Surrogate-model predictions

polar orthorhombic HfO2, Ti_Hf-Li_i pair | estimated HSE06 (remark: shallow levels aren't counted) | location of ε(+1/0) above the valence band edge: 3.44 eV
4H-SiC, single Te atom replacing Si and As substituting for Si on neighbouring sites | ML-estimated HSE06 | binding energy for As_Si(+1) + Te_Si(+1) → As_Si–Te_Si(+2): -0.38 eV
β-Ga2O3, first-neighbour pair formed by an extra Ni atom between lattice sites and an extra O atom between lattice sites | ML-HSE06 (remark: shallow levels aren't counted) | -1/-2 thermodynamic level (from VBM): 4.06 eV
InGaZnO4 (space group P2/m), substitutional F on the O sublattice next to Y substituting for Ga, an ordered alloy | ML-estimated HSE06 | binding energy (positive if they attract) (F_O(+1) + Y_Ga(0) → F_O–Y_Ga(+1)): 0.25 eV
zinc-blende InP, B on In's site next to Ta on In's site | ML-estimated HSE06 | pair binding energy (B_In(0) + Ta_In(+1) → B_In–Ta_In(+1)): 0.03 eV
Al2O3 (space group R-3c), mobile interstitial As, q = +3, corundum | ML-predicted r2SCAN | hopping barrier for long-range diffusion: 3 eV
bixbyite In2O3, Co_i interstitial beside silicon substituting for indium | ML-estimated HSE06 | binding energy for E_F pinned at the host's own trapped hole's level: -0.09 eV
cubic GaAs, complex of La substituting for Ga and a N_i interstitial | estimated HSE06 | binding energy with the Fermi level at the conduction band's bottom: 0.33 eV
wurtzite ZnO, Te_O-V_O pair | estimated HSE06 (remark: shallow levels aren't counted) | transition level for +2/0 relative to the VBM: 1.63 eV
diamond cubic Si, interstitial H atom as a nearest neighbour of an interstitial Co atom | ML-predicted HSE06 | binding energy (positive if they attract) (Co_i(+1) + H_i(-1) → Co_i–H_i(0)): 1.27 eV
α-quartz SiO2, one C atom in place of a host O atom as a nearest neighbour of a single Y atom replacing Si | surrogate HSE06 | charge-conserving binding energy for C_O(+2) + Y_Si(-1) → C_O–Y_Si(+1): 4.74 eV
wurtzite AlN (space group P63mc), Re_Al-Sr_Al complex | ML-estimated HSE06 (remark: shallow levels aren't counted) | E(+1/0) − E_VBM: 2.65 eV
rhombohedral LaAlO3, Fe on La's site next to interstitial H | ML-estimated HSE06 | stabilization energy of the pair in Fe_La(+1) + H_i(+1) → Fe_La–H_i(+2): 0.73 eV
monoclinic ZrO2 (space group P21/c), V_O defect and the Zr monovacancy side by side | surrogate HSE06 (remark: shallow levels aren't counted) | transition level above valence band (+2/+1): 1.17 eV
anatase (TiO2), P_O-Na_i complex | estimated HSE06 | charge-neutral pair binding energy: 1.46 eV
alpha-GaN, Cd substituting for Ga adjacent to Ni at an interstitial site | surrogate HSE06 (remark: shallow levels aren't counted) | thermodynamic charge transition level (0/-1) from the valence band: 2.4 eV